| compound | space group | case | method | result |
|---|---|---|---|---|
| BaGeTeO₆ | P3̄1c | T = 300 K | ML-DFT-r2SCAN | isotopically pure lattice thermal conductivity 7.8 W/(m K) |
| BaY₂F₈ | I222 | T = 300 K | ML-DFT-r2SCAN | isotopically pure lattice thermal conductivity 2.05 W/(m K) |
| PbAl₂O₄ | Pnma | T = 300 K | ML-DFT-r2SCAN | isotopically pure lattice thermal conductivity 4.9 W/(m K) |
| ZnSiO₃ | P2₁/c | T = 300 K | ML-DFT-r2SCAN | isotopically pure lattice thermal conductivity 3.13 W/(m K) |
| Li₃YSiO₅ | Pna2₁ | T = 300 K | ML-DFT-r2SCAN | isotopically pure lattice thermal conductivity 5.0 W/(m K) |
| Sr2UO5 | C2/c | - | ML-DFT-r2SCAN | mean lattice thermal conductivity with one isotope of each element at 300 K by the Boltzmann equation in r2SCAN 2.68 W/(m K) |
| BaBe₂As₂ | P3̄m1 | - | ML-DFT-r2SCAN | mean lattice thermal conductivity with one isotope of each element at 300 K by the Boltzmann equation in r2SCAN 11.2 W/(m K) |
| SbAsSe₃ | C2/m | - | ML-r2SCAN+rVV10 | mean lattice thermal conductivity with one isotope of each element at 300 K by the Boltzmann equation in r2SCAN 1.23 W/(m K) |
| Sr₃NF₃ | Pm3̄m | T = 300 K | ML-DFT-r2SCAN | isotopically pure lattice thermal conductivity 5.2 W/(m K) |
| Na3BaCu7S6 | C2/m | at 300 K | ML-DFT-r2SCAN | isotopically pure lattice thermal conductivity 0.93 W/(m K) |
| GdIn₂AgS₅ | Pnma | T = 300 K | ML-DFT-r2SCAN | isotopically pure lattice thermal conductivity 1.01 W/(m K) |
| Mn₃Y₂Ge₃O₁₂ | Ia3̄d | T = 300 K | ML-r2SCAN+U | isotopically pure lattice thermal conductivity 1.73 W/(m K) |
| Ga₃Rh₅O₁₂ | R3 | - | ML-r2SCAN+rVV10 | mean lattice thermal conductivity with one isotope of each element at 300 K by the Boltzmann equation in r2SCAN 21.2 W/(m K) |
| half-Heusler GdNiSb | - | T = 300 K | ML-DFT-r2SCAN | isotopically pure lattice thermal conductivity 7.5 W/(m K) |
| C₁₆H₁₆S₂ | P2₁/c | T = 300 K | ML-r2SCAN+rVV10 | isotopically pure lattice thermal conductivity 1.70 W/(m K) |
| MgSi₁₅Au₂N₁₄O₁₂ | Pc | T = 300 K | ML-DFT-r2SCAN | isotopically pure lattice thermal conductivity 5.0 W/(m K) |
| CsMg₉V₃H₁₂O₁₁ | I4̄3m | T = 300 K | ML-DFT-r2SCAN | isotopically pure lattice thermal conductivity 5.7 W/(m K) |
| RbIn₅Te₈ | P4̄2m | T = 300 K | ML-r2SCAN+rVV10 | isotopically pure lattice thermal conductivity 0.80 W/(m K) |
| Zn₂PbGeN₄ | I4̄ | T = 300 K | ML-DFT-r2SCAN | isotopically pure lattice thermal conductivity 30.9 W/(m K) |
| La₄GaAs₃S₂O₁₃ | P2₁ | - | ML-DFT-r2SCAN | mean lattice thermal conductivity with one isotope of each element at 300 K by the Boltzmann equation in r2SCAN 1.29 W/(m K) |
| Cr2SbInO6 | P21/c | at 300 K | ML-DFT-r2SCAN | isotopically pure lattice thermal conductivity 6.3 W/(m K) |
| Rb₆Sc₂CdC₆O₁₆ | P2₁/c | T = 300 K | ML-DFT-r2SCAN | isotopically pure lattice thermal conductivity 0.76 W/(m K) |
| Ca₂ZrTiGe₄O₁₄ | Cm | T = 300 K | ML-DFT-r2SCAN | isotopically pure lattice thermal conductivity 2.18 W/(m K) |
| Zn2SrF6 | I-4 | at 300 K | ML-DFT-r2SCAN | isotopically pure lattice thermal conductivity 1.39 W/(m K) |